crystal; symmetry; method; result
Ba2Rh3O8; C2/m; ML-hybrid DFT (HSE06); optical dielectric constant 6.56
Mg10Si3O14F4; Pnnm; ML-hybrid DFT (HSE06); optical dielectric constant 2.52
K2NaGaAs2; Ibam; ML-hybrid DFT (HSE06); optical dielectric constant 6.38
CaGeF6; R-3; ML-DFT (r2SCAN); high-frequency dielectric constant ε_∞ (r2SCAN) 1.95
monoclinic Ag2MgCoF6; P21/c; ML-hybrid DFT (HSE06); optical dielectric constant 2.61
triclinic K3Rb3Ag2O4; P-1; ML-hybrid DFT (HSE06); optical dielectric constant 3.07
monoclinic SrSb3As5PtO17; C2/c; ML-DFT (r2SCAN); optical dielectric constant 3.82
orthorhombic Rb4In3AgS7; Pna21; ML-DFT (r2SCAN); optical dielectric constant 4.23
monoclinic double perovskite Sr2InNbO6; -; ML-hybrid DFT (HSE06); optical dielectric constant 4.07
monoclinic SrZn2HgMo2F14; P21/c; ML-hybrid DFT (HSE06); optical dielectric constant 2.50
LaY2Mg6As7; R-3; ML-HSEsol; optical dielectric constant 9.2
monoclinic K5Sr3V6Cu3O19; P21/c; ML-PBEsol+U; optical dielectric constant 4.33
monoclinic Sr3In2(PO4)4; P21/c; ML-DFT (r2SCAN); high-frequency dielectric constant ε_∞ (r2SCAN) 2.82
monoclinic Ba6La2Gd4O15; Cc; ML-DFT (r2SCAN); optical dielectric constant 4.12
MgBr2; P-3m1; ML-r2SCAN+U+rVV10 and HSE06; optical dielectric constant 3.26
CaTe; Fm-3m; ML-DFT (r2SCAN); high-frequency dielectric constant ε_∞ (r2SCAN) 5.86
CsPbBSe3; P213; ML-DFT (r2SCAN); high-frequency dielectric constant ε_∞ (r2SCAN) 5.19
Li2ZrTi2In2S10; Pc; ML-hybrid DFT (HSE06); optical dielectric constant 7.79
LiGd4AuO8; Cmmm; ML-DFT (r2SCAN); optical dielectric constant 4.58
cubic LaNd3Nb4Ge8O24; Fm-3m; ML-hybrid DFT (HSE06); optical dielectric constant 5.25
Ca6Cu3N5; P42mc; ML-r2SCANh; optical dielectric constant 5.91
CsEuAsS3; P21/c; ML-DFT (r2SCAN); high-frequency dielectric constant ε_∞ (r2SCAN) 5.20
triclinic BaRuNb2O3N3; P1; ML-hybrid DFT (HSE06); optical dielectric constant 7.93
tetragonal BaAl2Te4; P4/nbm; ML-DFT (r2SCAN); high-frequency dielectric constant ε_∞ (r2SCAN) 6.12